| formula | functional | remark | work of separation [J/m²] |
|---|---|---|---|
| Bi(0001) bonded to Si-terminated X1 oxyorthosilicate-structured La$_2$SiO$_5$(010) | ML-r2SCAN+rVV10 | this method failed a lab check | 0.35 |
| Rh(111) bonded to X1 oxyorthosilicate-structured La$_2$SiO$_5$(100) | ML-r2SCAN+rVV10 | this method failed a lab check | 1.21 |
| In(101) bonded to orthorhombic perovskite-structured YAlO$_3$(010) | ML-r2SCAN+rVV10 | this method failed a lab check | 1.44 |
| Nb(110) bonded to MoN-terminated δ-MoN-structured MoN(11$\bar{2}$0) | ML-r2SCAN+rVV10 | this method failed a lab check | 4.54 |
| Os(0001) bonded to ZrO$_2$(100) (polar orthorhombic hafnia type) | ML-r2SCAN+rVV10 | this method failed a lab check | 1.77 |
| Os(0001) bonded to Ti-terminated orthorhombic perovskite-structured CaTiO$_3$(010) | ML-r2SCAN+rVV10 | this method failed a lab check | 1.81 |
| Pt(001) bonded to B-terminated aluminium diboride-structured NbB$_2$(0001) | ML-r2SCAN+rVV10 | this method failed a lab check | 4.50 |
| Al(111) on LiGaO2(010) (β-NaFeO2 structure) | ML-r2SCAN+rVV10 | this method failed a lab check | 1.59 |